Estimates, from a fitted model

# ML-estimated atomic volume Ω [Å³]; ML-estimated point of fusion [K]; ML-estimated modulus of compression [GPa]; ML-estimated enthalpy of formation from the elements [eV/atom]; ML-estimated Debye characteristic temperature [K]
CoMn is 11.8 1800 170 -0.15 466